Estimates for ideal, clean interfaces

Compound & Theory & Remark & Work of separation [J m-2] \\
\hline
hexagonal NiAs(10-11) on a rhombohedral MoB$_2$(01-12) substrate & ML-predicted r2SCAN+rVV10 & - & 3.29 \\
P63/mmc PtSb(10-11) on Fm-3m Ni(110) & ML-predicted r2SCAN+rVV10 & - & 3.07 \\
orthorhombic GdScO$_3$(001) on a rhombohedral CaCN$_2$(11-20) substrate & ML-predicted r2SCAN+rVV10 & - & 1.55 \\
tetragonal MoO$_2$(100) on a tetragonal V$_3$B$_2$(110) substrate & ML-predicted r2SCAN+rVV10 & - & 3.93 \\
tetragonal Nb$_4$O$_5$(100) on an orthorhombic TiSi(210) substrate & ML-predicted r2SCAN+rVV10 & - & 2.96 \\
cubic CoSi$_2$(110) on a hexagonal YCu$_5$(10-10) substrate & ML-predicted r2SCAN+rVV10 & - & 3.22 \\
orthorhombic Cr$_3$C$_2$(100) on a cubic HgF$_2$(100) substrate & ML-predicted r2SCAN+rVV10 & this method failed a lab check: work of separation & 3.73 \\
monoclinic ZrSe$_3$(101) on an orthorhombic CuSbS$_2$(001) substrate & ML-predicted r2SCAN+rVV10 & - & 0.39 \\
trigonal Ta$_2$N(10-10) on a hexagonal Er(10-10) substrate & ML-predicted r2SCAN+rVV10 & - & 3.52 \\
cubic ZnAl$_2$O$_4$(110) on an orthorhombic GdScO$_3$(001) substrate & ML-predicted r2SCAN+rVV10 & - & 2.99 \\
Fm-3m Ac(111) on Fm-3m PtIn2(111) & ML-predicted r2SCAN+rVV10 & - & 1.94 \\
cubic LaPb$_3$(100) on a cubic K$_2$Te(111) substrate & ML-predicted r2SCAN+rVV10 & this method failed a lab check: work of separation & 0.39 \\
tetragonal Ta$_2$Ni(110) on a cubic BaNbO$_3$(110) substrate & ML-predicted r2SCAN+rVV10 & - & 2.78 \\
cubic MgPd(110) on a monoclinic Ni$_5$Ge$_3$(100) substrate & ML-predicted r2SCAN+rVV10 & - & 2.75 \\
orthorhombic CaZrO$_3$(010) on a hexagonal InGaO$_3$(0001) substrate & ML-predicted r2SCAN+rVV10 & - & 1.4 \\
Pnma SrNbO3(100) on I4/mmm WSi2(001) & ML-predicted r2SCAN+rVV10 & - & 2.63 \\
tetragonal Co$_2$B(101) on a TiO$_2$(101) [I4$_1$/amd] substrate & ML-predicted r2SCAN+rVV10 & this method failed a lab check: work of separation & 1.29 \\
monoclinic As$_2$Se$_3$(010) on a cubic Rb$_2$Te(110) substrate & ML-predicted r2SCAN+rVV10 & - & 0.35 \\
tetragonal Ta$_2$B(001) on a tetragonal SrTiN$_2$(001) substrate & ML-predicted r2SCAN+rVV10 & this method failed a lab check: work of separation & 2.2 \\
tetragonal CsAuCl$_3$(112) on a cubic Cs$_2$SnCl$_6$(110) substrate & ML-predicted r2SCAN+rVV10 & - & 0.19 \\
cubic YbIn(110) on an orthorhombic BaZnOS(110) substrate & ML-predicted r2SCAN+rVV10 & this method failed a lab check: work of separation & 1.7 \\
Mg-terminated MgB$_2$(0001)–Ir(111) interface & ML-predicted r2SCAN+rVV10 & this method has passed no lab check, and failed one on pairs that react & 3.88 \\
cubic NiMnSb(111) on a monoclinic Ta$_2$O$_5$(100) substrate & ML-predicted r2SCAN+rVV10 & this method failed a lab check: work of separation & 1.65 \\
hexagonal YCo$_5$(11-21) on an orthorhombic V$_3$B$_4$(110) substrate & ML-predicted r2SCAN+rVV10 & - & 4.34 \\
tetragonal SrGa$_4$(103) on a tetragonal NbAs(001) substrate & ML-predicted r2SCAN+rVV10 & - & 2.76 \\
hexagonal WC(10-10) on a tetragonal Mo$_2$N(101) substrate & ML-predicted r2SCAN+rVV10 & - & 5.26 \\
rhombohedral LaCuO$_3$(01-12) on a cubic TmMg(100) substrate & ML-predicted r2SCAN+rVV10 & - & 7.89 \\
Pnma HfSi(210) on Fd-3m YNi2(110) & ML-predicted r2SCAN+rVV10 & - & 3.4 \\
Cmcm LaRh(001) on Fd-3m LaPt2(100) & ML-predicted r2SCAN+rVV10 & - & 2.52 \\
hexagonal Mg(10-10) on a tetragonal In(101) substrate & ML-predicted r2SCAN+rVV10 & - & 1.19 \\
cubic PtP$_2$(100) on a tetragonal PrOI(001) substrate & ML-predicted r2SCAN+rVV10 & - & 0.4 \\
P-421c Pd4S(100) on P63/mmc Re(0001) & ML-predicted r2SCAN+rVV10 & - & 4.15 \\